formula  space group  method  result
orthorhombic InMg₂₃Sr₆  Pmm2, No. 25  ML-r2SCAN, quasi-harmonic to first order  αV/3 at 300 K (r2SCAN) 19 ppm/°C
LaZn3P3  P63/mmc  ML-r2SCAN  mean linear CTE at 300 K 11 ppm/°C
trigonal Sn₂K₂Ge₂O₇  P-3m1, No. 164  ML-r2SCAN  mean linear CTE at 300 K 13 ppm/°C
monoclinic Pm₂Sb₇Rh₇S₂₄  C2/m, No. 12  ML-r2SCAN+rVV10  mean linear CTE at 300 K 9 ppm/°C
orthorhombic Zn₂Ca  Immm, No. 71  ML-r2SCAN, quasi-harmonic to first order  αV/3 at 300 K (r2SCAN) 20 ppm/°C
trigonal AlScSb₁₀O₂₈  P3, No. 143  ML-r2SCAN, quasi-harmonic to first order  αV/3 at 300 K (r2SCAN) 4 ppm/°C
triclinic Sn₄Al₂O₁₁  P-1, No. 2  ML-r2SCAN+rVV10, quasi-harmonic to first order  αV/3 at 300 K (r2SCAN) 3 ppm/°C
Ba6La23  Fm-3m  ML-r2SCAN, quasi-harmonic to first order  αV/3 at 300 K (r2SCAN) 14 ppm/°C
rhombohedral Y₈NSe₄S₃  R-3m, No. 166  ML-r2SCAN  mean linear CTE at 300 K 11 ppm/°C
Ra2PuS6  C2  ML-r2SCAN+rVV10, quasi-harmonic to first order  αV/3 at 300 K (r2SCAN) 15 ppm/°C
orthorhombic Al₃Cu₂Pr₃  Cmcm, No. 63  ML-r2SCAN, quasi-harmonic to first order  αV/3 at 300 K (r2SCAN) 13 ppm/°C
tetragonal ZrVO₅  P4/n, No. 85  ML-r2SCAN+U+rVV10  mean linear CTE at 300 K 12 ppm/°C
sillenite ZrBi₁₂O₂₀  -  ML-r2SCAN  mean linear CTE at 300 K 16 ppm/°C
monoclinic ordered HfGe₀.₇₅Si₀.₂₅  P2₁/m, No. 11  ML-r2SCAN  mean linear CTE at 300 K 9 ppm/°C
monoclinic Sc₇GaAs₈O₃₂  C2/m, No. 12  ML-r2SCAN+rVV10, quasi-harmonic to first order  αV/3 at 300 K (r2SCAN) 4 ppm/°C
cubic MgLu₂Te₄  Fd-3m, No. 227  ML-r2SCAN+rVV10, quasi-harmonic to first order  αV/3 at 300 K (r2SCAN) 7 ppm/°C
hexagonal TiGeO₂  P6₃/mmc, No. 194  ML-r2SCAN+U+rVV10  mean linear CTE at 300 K 11 ppm/°C
hexagonal Fe₇AlSi₂Ge  P6₄22, No. 181  ML-r2SCAN  mean linear CTE at 300 K 11 ppm/°C
trigonal PdSnTa₃S₈  P-3m1, No. 164  ML-r2SCAN, quasi-harmonic to first order  αV/3 at 300 K (r2SCAN) 14 ppm/°C
Co2GaAl  Fm-3m  ML-r2SCAN  mean linear CTE at 300 K 11 ppm/°C
monoclinic Pb₃In₂Sc₂  C2/m, No. 12  ML-r2SCAN, quasi-harmonic to first order  αV/3 at 300 K (r2SCAN) 18 ppm/°C
orthorhombic Ti₃Ag₆Cu₂B₂  Pmma, No. 51  ML-r2SCAN, quasi-harmonic to first order  αV/3 at 300 K (r2SCAN) 14 ppm/°C
trigonal Ba₄Sb₆S₁₉  P-3m1, No. 164  ML-r2SCAN, quasi-harmonic to first order  αV/3 at 300 K (r2SCAN) 16 ppm/°C
tetragonal Mo₃O₂  P4/mbm, No. 127  ML-r2SCAN  mean linear CTE at 300 K 6 ppm/°C